Estimated by a model fitted to DFT

| Formula | Space group | Case | Functional | Remark | Result |
|---|---|---|---|---|---|
| HfSiO4 | I41/amd | Co on interstitial sites carrying total charge +2, zircon-type | ML-estimated r2SCAN | - | migration barrier 0.58 eV |
| monoclinic ZrO2 | P21/c | complex of substitutional Re on the Zr site and the La-on-Zr substitution at nearest-neighbour separation | estimated HSE06 | - | charge-conserving binding energy for La_Zr(-1) + Re_Zr(-2) → La_Zr–Re_Zr(-3) -0.08 eV |
| rutile GeO2 | P42/mnm | vacant Ge site and Cd occupying one Ge site on neighbouring sites | ML-predicted HSE06 | shallow levels aren't counted | ε(0/-1) above the valence band maximum 1.37 eV |
| low quartz (SiO2) | - | Sn on Si's site next to Te on O's site | surrogate HSE06 | - | binding energy (attraction positive) for Sn_Si(-1) + Te_O(-1) → Sn_Si–Te_O(-2) 0.96 eV |